Neural-network predictions for materials that may not exist (not simulated directly):

| Formula | Space group | Case | Functional | Remark | (0/1−) level relative to the valence band maximum [eV] |
|---|---|---|---|---|---|
| K5Nb2Se4Cl9 | Immm | Nb vacancy | ML-r2SCAN+rVV10 with HSE06 band edges | further charges may be stable | 0.68 |
| Tl2SnF6 | P-3m1 | F vacancy | ML-r2SCAN with HSE06 band edges | further charges may be stable | 3.86 |
| Ba2MgSi2O7 | P-421m | Mg on Ba's site | ML-r2SCAN with HSE06 band edges | further charges may be stable | 6.10 |
| Ti2SnMo(PO4)6 | R3 | Cr on Sn's site | ML-hybrid DFT (HSE06) | further charges may be stable | 1.41 |
| PbO | #129 | Tl dopant on a Pb site (TlPb) | ML-DD-RSH-CAM | further charges may be stable | 0.66 |
| ZnTaO3F | P-1 | F on O's site | ML-DD-RSH-CAM | further charges may be stable | 6.71 |
| TlErS2 | #166 | Mg dopant on an Er site (MgEr) | ML-hybrid DFT (HSE06) | further charges may be stable; 4f levels left out | 0.00 |
| Li3PO4 | #31 | F dopant on an O site (FO) | ML-hybrid DFT (HSE06) | further charges may be stable | 5.47 |